## P-6m2 MoP (10-10) deposited on P4/mmm K2PtCl4 (100)
ML-r2SCAN+rVV10 with HSE06 band edges results
remark: this method failed a lab check
electron barrier height: 2.43 eV

## C2/m NbSb2 (10-1) deposited on P2/c ScTaO4 (010)
ML-r2SCAN+rVV10 with HSE06 band edges results
remark: this method failed a lab check
electron barrier height: 2.25 eV

## Fm-3m Co2MnAl(110) on I-42d CuGaTe2(103)
ML-r2SCAN+rVV10 with HSE06 band edges results
remark: this method failed a lab check
electron barrier height: 0.83 eV

## Pm-3m TiRu(111) on Fm-3m Cs2GeF6(111)
ML-r2SCAN+rVV10 with HSE06 band edges results
remark: this method failed a lab check
electron barrier height: 1.03 eV

## Fm-3m LaSb (100) deposited on R-3m SrZrN2 (10-14)
ML-r2SCAN+rVV10 with HSE06 band edges results
remark: this method failed a lab check
electron barrier height: 0.15 eV

## P63/mcm Zr5Ge3(10-10) on I41/amd TiSiO4(101)
ML-r2SCAN+rVV10 with HSE06 band edges results
remark: this method failed a lab check
electron barrier height: 0.51 eV

## Pm-3m HoHg (100) deposited on F-43m BN (110)
ML-r2SCAN+rVV10 with HSE06 band edges results
remark: this method failed a lab check; 4f levels left out
electron barrier height: 2.80 eV

## P4/mmm Sr2Nb5O9 (001) deposited on P-3m1 CaMg2Sb2 (0001)
ML-r2SCAN+rVV10 with HSE06 band edges results
remark: this method failed a lab check
electron barrier height: 0.87 eV

## I4_1/amd Sn (110) deposited on P6_3/mmc MgMoN2 (10-12)
ML-r2SCAN+rVV10 with HSE06 band edges results
remark: this method failed a lab check
electron barrier height: 1.15 eV

## Fd-3m LaRu2 (100) deposited on Pmn2_1 Ag3PS4 (110)
ML-r2SCAN+rVV10 with HSE06 band edges results
remark: this method failed a lab check
electron barrier height: 0.98 eV

## P6_3/mmc AlTi4N3 (0001) deposited on F-43m CuI (110)
ML-r2SCAN+rVV10 with HSE06 band edges results
remark: this method failed a lab check
electron barrier height: 0.88 eV

## Im-3m Na (100) deposited on P4_2/mnm SnO2 (110)
ML-r2SCAN+rVV10 with HSE06 band edges results
remark: this method failed a lab check
electron barrier height: -0.52 eV

## Pa-3 PdAs2 (100) deposited on I4/m Ga2Te5 (121)
ML-r2SCAN+rVV10 with HSE06 band edges results
remark: this method failed a lab check
electron barrier height: 0.84 eV

## Fm-3m ScSb (100) deposited on Pm-3m KMgF3 (100)
ML-r2SCAN+rVV10 with HSE06 band edges results
remark: this method failed a lab check
electron barrier height: 3.24 eV

## Fm-3m TaC (100) deposited on P4_2/mnm TiO2 (100)
ML-r2SCAN+rVV10 with HSE06 band edges results
remark: this method failed a lab check
electron barrier height: 0.46 eV

## Fd-3m NdPt2 (110) deposited on Fd-3m ZnAl2O4 (100)
ML-r2SCAN+rVV10 with HSE06 band edges results
remark: this method failed a lab check; 4f levels left out
electron barrier height: 2.28 eV